Surrogate-model predictions

According to surrogate r2SCAN+rVV10, RuAl(110) grown on CuAlS2(110) (remark: this method failed a lab check: work of separation) has a work of separation of 1.93 J/m².

At the surrogate r2SCAN+rVV10 level, TiB2(0001) grown on Cu(111) shows a work of separation of 4.34 J/m².